Machine-learning estimates, not calculations

[ML-HSE06] 4H-SiC [P63mc], Au_C-V_Si pair: energy lowering upon pairing, Au_C(+1) + v_Si(0) → Au_C–v_Si(+1) = 4.59 eV
[estimated HSE06] monoclinic Ga2O3, interstitial Be next to interstitial Fe: energy gain upon Be_i(+2) + Fe_i(0) → Be_i–Fe_i(+2) = 0.3 eV
[ML-estimated HSE06] monoclinic HfO2 [P21/c], Al_Hf-Be_Hf complex: binding energy, neutral complex from neutral partners = 1.5 eV
[ML-estimated HSE06] zinc-blende GaAs [F-43m], complex of an In atom occupying a Ga site and a N atom at an interstitial site: binding energy associated with In_Ga(0) + N_i(+1) → In_Ga–N_i(+1) = 0.1 eV
[surrogate HSE06] wurtzite AlN, complex of Re replacing an Al atom and an Al vacancy: complex binding energy for total charge +1 = 2.12 eV
[estimated HSE06] monoclinic ZrO2, Ba_Zr substitutional defect and interstitial C on neighbouring sites: equilibrium binding energy at the host's own trapped hole's level = -0.13 eV
[estimated HSE06] α-GaN, first-neighbour pair formed by Na substituting for Ga and the In_Ga substitutional defect: charge-conserving binding energy for In_Ga(0) + Na_Ga(+1) → In_Ga–Na_Ga(+1) = 0.02 eV